Every entry in this file is a machine-learned estimate of what the listed functional would return, not a calculated or measured result. Some random noise has been added.

Density functional theory with ML-HSE06 puts the binding energy (separated minus paired, all defects neutral) for the P-on-Ga substitution and the Sb-on-N substitution on neighbouring sites in GaN at 0.8 eV.
Turning to a film of V(110) on Y2O3(110) (bixbyite structure) with O at a coverage of 0.42 ML at the interface (remark: not checked against measurements), the ML-r2SCAN relaxed film-substrate work of separation amounts to 1.20 J/m2.
ML-HSE06 predicts the attachment energy (one extra neutral interstitial joining a neutral cluster, positive if bound) for a vacant site bordered by four Se in substitutional positions in Si with interstitial Pd attached to be 0.8 eV.
For a complex of Mg on a host lattice site and Mg occupying one Si site at nearest-neighbour separation in silicon (remark: all defects neutral), ML-HSE06 gives the defect-defect binding energy as 1.75 eV.
Note on the TiN(001)/Hf-ended SrHfO3(101) (orthorhombic perovskite structure) boundary decorated with 1.1e15 N atoms per square centimetre (remark: this method failed a lab check: a work of adhesion's change between two substrates): relaxed work of separation (impurity left on the energetically preferred surface) with ML-r2SCAN+rVV10 is about 0.4 J/m2.
We report the ML-r2SCAN+rVV10 interfacial work of separation (both surfaces relaxed, impurity retained by the one that binds it more strongly) for a layer of V(110) on a substrate of LaInO3(100) (orthorhombic perovskite structure) with C at a coverage of 0.81 ML sandwiched between them (remark: this method failed a lab check: a work of adhesion's change between two substrates) as 1.3 J/m2.
Using ML-r2SCAN, we find that the solute segregation energy (energy with the dopant at its preferred interface site less that with it in the semiconductor) for the Ti2Ga3 (relaxed from COD 1522704)/Si(111) heterointerface hosting an interstitial Pd atom (remark: an idealized interface) is about -1.8 eV.
Result for Fe on the C sublattice in the first coordination shell of one Ca atom in place of a host C atom in diamond (remark: all defects neutral), ML-HSE06 level, binding energy: about 3.07 eV.
ML-HSE06 | SiGe, ordered as zinc blende (the real alloy is random) containing Ag at an interstitial site and a single Au atom replacing Si as nearest neighbours | neutral-pair binding energy | 1.5 eV
Result for a complex of Sb substituting for Si and the O_Ge substitutional defect at nearest-neighbour separation in SiGe, ordered as zinc blende (the real alloy is random), ML-HSE06 level, pair binding energy (energy of the isolated neutral defects minus that of the neutral pair): about 1.4 eV.
The entry for the Sn_Ge substitutional defect and one vanadium atom in an interstitial position on neighbouring sites in Ge (Fd-3m) records the ML-HSE06 pair binding energy (energy of the isolated neutral defects minus that of the neutral pair) as 0.2 eV.
Evaluating the total cluster binding energy for a monovacancy with two Ga and one Bi substituted in its first shell in germanium (remark: all defects neutral) with ML-HSE06 gives 2.72 eV.
If ML-HSE06 is used for an interstitial Sc atom paired with an extra B atom between lattice sites at nearest-neighbour distance in SnO (P4/nmm), the resulting neutral-pair binding energy (positive when the pair is more stable than its separate neutral parts) is about 0.04 eV.
Evaluating the segregation energy (energy change on moving the dopant from inside the semiconductor to its most stable interface site) for a single Ni interstitial in the interfacial region of NbPtSi (relaxed from COD 1522281)/Ge(001) (remark: an idealized interface) with ML-r2SCAN gives -1.9 eV.
We report the ML-HSE06 neutral complex binding energy for a pair of adjacent defects in HfZrO4 (Pc) comprising a single Sc interstitial and a single La atom replacing Zr as 4.8 eV.
For an interstitial Hf atom as a nearest neighbour of a single vanadium atom replacing Ge in SiGe, ordered as zinc blende (the real alloy is random), ML-HSE06 gives the binding energy (cost of moving the two defects far apart, all species neutral) as 1.9 eV.
We report the ML-r2SCAN work of separation for Pb(001) on Si-ended Mo3Si(110) (A15 structure) with 3.5e14 H atoms per square centimetre where the two meet (remark: not checked against measurements) as 0.81 J/m².
